Approximate values: calculated results with some random noise added.

The electron barrier that approximate r²SCAN with HSE06 band edges assigns to RhSi/Si(111), with interfacial C (remark: this method failed its lab check) is about 0.34 eV.
Q: What is the approximate r²SCAN+rVV10 with HSE06 band edges valence offset (film less substrate) for Pmn21 AgCu2PS4(110) on I-42d MgGeP2(100)? A: about -0.39 eV.
The approximate DFT-r2SCAN data give the energy relative to the main interface site (in place of As, in the third atomic layer of GaAs) for substitutional Bi on the As or P site at the In₀.₅Ga₀.₅P/GaAs(001) heterointerface (1.56×10¹⁴ cm⁻²) as about -0.01 eV.
Note that the approximate r²SCAN (Ansatz, relaxing) segregation energy per defect for a Σ13(134) grain boundary in Cu with S in hole 1 is about -0.37 eV.
The approximate DFT-HSE06 result for the energy relative to the main interface site (in place of Ge, in the third atomic layer of Ge) of Ga_Ge or Ga_Si at the Si₀.₅Ge₀.₅/Ge(001) heterointerface (1.55×10¹⁴ cm⁻²) (remark: the alloy is an ordered stand-in) is about -0.01 eV.
The electron barrier from the first layer into the second that approximate HSE06 + SOC assigns to Mg0.25Zn0.75O/ZnO on ZnO(0001) is about -0.48 eV.
The approximate DFT-HSE06 transition level below conduction band (+4/+2) for a defect pair of a nitrogen vacancy defect and an oxygen atom occupying a nitrogen lattice site in wurtzite gallium nitride is about 3.1 eV.
Note on Os/AlN(000-1) (remark: this method failed its lab check): electron barrier with approximate r²SCAN with HSE06 band edges is 3.39 eV.
The approximate DFT-r2SCAN prediction for the lowest energy found relative to the nearest pair (charge -4, 4.45 Å apart) of a defect pair of a carbon atom occupying an oxygen lattice site and a barium atom occupying a hafnium lattice site in m-hafnium oxide is -1.0 eV.
The hole barrier from the lower sheet into the upper that approximate r²SCAN+rVV10 with HSE06 band edges assigns to ScOBr on In2Se3-tet (remark: this method failed a lab check: barrier for holes) is about 2.40 eV.
The entry for scandium incorporated on aluminum, gallium or indium sites at the interface between In₀.₅Al₀.₅As and the In₀.₅Ga₀.₅As(001) substrate (1.44×10¹⁴ cm⁻²) records the approximate DFT-HSE06 segregation energy (from the interior of In0.5Al0.5As) as -0.02 eV.
Going by approximate r²SCAN+rVV10 with HSE06 band edges, the electron barrier from the lower sheet into the upper for a bilayer with GeBi₂Te₄ on top of Sb₂Te₂Se should be -0.20 eV.
In the case of a bilayer with BN on top of MoSe₂, the electron barrier from the lower sheet into the upper from approximate r²SCAN+rVV10 with HSE06 band edges is about 3.1 eV.
In the case of a vacancy of La next to a vacancy of O in hexagonal La2O3 (P-3m1), the transition level below conduction band (-2/-3) from approximate DFT-HSE06 is 0.2 eV.
